Learned estimates of DFT results (not simulated directly):

Calculations on C₁₂H₈CuIN₄(110) surface [P1, no. 1] with ML-r2SCAN+rVV10 yield a surface formation energy of 0.14 J m-2.

With ML-r2SCAN+rVV10, we obtain for amorphous Si50B47P3 oxide (remark: a learned potential made the glass) a mass density (ρ) of 2.06 g/cm^3.

Calculations on Cr on Ga's site in Ca5Ga6O14 [Cmc21] with an ML model of the study of a defect (r2SCAN, against HSE06's band edges) (remark: further charges may be stable) yield an E_f(defect) at EF = (EV + EC)/2 for the most favorable chemical potentials of 0.61 eV.

With ML-r²SCAN, we obtain for calcium molybdate (CaMoO₄) [C2/m, no. 12] a predicted energy gap of 4.43 eV.

With ML-r2SCAN+rVV10 with HSE06 band edges, we obtain for a carbon vacancy (VC) in Na₈Si₅B₆C₃S₁₄ [P1, no. 1] (under the most favorable growth conditions for the defect) (remark: further charges may be stable) a defect formation enthalpy with the Fermi energy at midgap of 2.10 eV.

Calculations on BaY₂(112̄2) surface [P6₃/mmc, no. 194] with ML-r²SCAN yield an E_vac − EF of 2.66 eV.

Calculations on amorphous In₀.₃₇As₀.₂₃Se₀.₄ with ML-r2SCAN with HSE06's shift (remark: a learned potential made the glass; this method failed a lab check) yield a predicted Tauc optical gap of 0.91 eV.

With ML-r2SCAN+rVV10, we obtain for VBr₄F [I4̄, no. 82] (remark: without LO-TO splitting) a top zone-centre optical mode of 503 cm^-1.

Calculations on N on Se's site in Na5WSbSe8 [Fdd2] (in the growth that favours it most) with ML-r2SCAN+rVV10 with HSE06 band edges (remark: further charges may be stable) yield a defect formation enthalpy with the Fermi energy at midgap of 2.88 eV.

With ML-HSE06+SOC, we obtain for Al0.125Ga0.875N/In0.1875Al0.8125N on Al0.4375Ga0.5625N(0001) (remark: this method failed a lab check) a barrier height for holes going from Al₀.₁₂₅Ga₀.₈₇₅N to In₀.₁₈₇₅Al₀.₈₁₂₅N of 0.20 eV.

Calculations on the junction between In₀.₃₁₂₅Ga₀.₆₈₇₅As₀.₇₅Sb₀.₂₅ and In₀.₅Ga₀.₅As₀.₃₁₂₅Sb₀.₆₈₇₅, (001) orientation, at the in-plane lattice constant of InP with ML-HSE06+SOC (remark: this method failed a lab check) yield a barrier height for electrons going from In₀.₃₁₂₅Ga₀.₆₈₇₅As₀.₇₅Sb₀.₂₅ to In₀.₅Ga₀.₅As₀.₃₁₂₅Sb₀.₆₈₇₅ of 0.27 eV.

Calculations on the junction between β-Al₀.₂₅In₀.₂₅Ga₁.₅O₃ and β-Al₀.₅Ga₁.₅O₃, (010) orientation, at the in-plane lattice constant of β-AlGaO₃ with an ML model of a dielectric-dependent hybrid+SOC (remark: this method failed a lab check) yield a barrier height for holes going from β-Al₀.₂₅In₀.₂₅Ga₁.₅O₃ to β-Al₀.₅Ga₁.₅O₃ of 0.00 eV.

With an ML model of the study of adsorption in HSE06+D4 (starting from r2SCAN's structures), we obtain for Fe₃Ga(101̄0) surface [P6₃/mmc, no. 194] a ΔE_ads of H (HSE06-D4) of -0.83 eV.

Calculations on amorphous Ga₀.₅₉Se₀.₀₉S₀.₃₂ with ML-HSE06 (remark: a learned potential made the glass) yield a predicted band gap (tail states excluded) of 2.36 eV.

Calculations on V₂MoSn [P4/mmm, no. 123] with ML-r²SCAN yield a formation energy from the elements of -0.06 eV/atom.

Calculations on Pb vacancy in SrPbMo2O8 [I-4] with ML-DD-RSH-CAM (remark: further charges may be stable) yield a donor level (1+/0) above Ev of 1.33 eV.

With ML-r2SCAN+rVV10, we obtain for amorphous Ga₀.₁₆Sb₀.₂₃Se₀.₅₁S₀.₁ (remark: a learned potential made the glass) a modulus of elasticity of 24.2 GPa.

With ML-r²SCAN, we obtain for Er₃CoGaS₇ [P6₃, no. 173] an electron effective mass m* of 7.5 m_e.

Calculations on K₁₅Cr₃Ga₂O₅ [Cm, no. 8] with ML-r²SCAN yield an intrinsic resistivity at 300 K of 33.6 μΩ-cm.

With ML-HSE06 on a learned potential's paths, we obtain for gallium diffusing interstitially in TiAgGa [F4̄3m, no. 216] (path: the easiest) a migration energy ΔEm of 0.78 eV.

With ML-r²SCAN, we obtain for Tl on amorphous Al2O3 (remark: a learned potential made the glass) an unrelaxed work of adhesion of 0.27 J m-2.

With ML-r2SCAN with HSE06 band edges, we obtain for a phosphorus dopant on a silicon site (PSi) in Bi₂Si₂O₇ [C2/m, no. 12] (under the most favorable growth conditions for the defect) (remark: further charges may be stable) a defect formation enthalpy with the Fermi energy at midgap of -0.02 eV.

With ML-r²SCAN, we obtain for Hf₉Mg₂Si₃C₁₃ [R3̄m, no. 166] (remark: without LO-TO splitting) a top zone-centre optical mode of 794 cm^-1.

Calculations on Rb2GePt4S10 [Cc] with ML-r²SCAN yield a G-modulus of 13.1 GPa.